Estimates, from a fitted model

Columns: ML-estimated band gap [eV]; ML-estimated tensile modulus [gigapascals]
Bi4P3H6Pd2ClO12 = 2.62 53
orthorhombic SbInSe (space group Pnma) = 1.06 32.1
Li2PdBr6 (lithium palladium bromide) = 1.32 19.3
Ge0.7Sn0.3Se = 1.00 40.7
CsSn0.6Ge0.4Br3 = 1.93 21.1
monoclinic Hf0.2Zr0.8O2 (hafnium zirconium oxide) (space group P2_1/c) = 5.13 249
Rb6CuO4 = 1.48 32.1
Ba5CaS6 (barium calcium sulfide) = 3.61 69
SnLaTe3 (tin lanthanum telluride) = 0.29 51
TaO0.89N = 2.31 360
Na3La4Fe6BrO16 = 2.10 135
Cu1.9Ni0.1O (copper nickel oxide) = 2.39 29.8
BaGa2O4 (barium gallium oxide) = 4.99 97
Sc2ZnTe4 (scandium zinc telluride) = 0.59 55
Tm4Te3S4 = 1.49 64
Cd2ZnMoO6 (cadmium zinc molybdenum oxide) = 3.06 108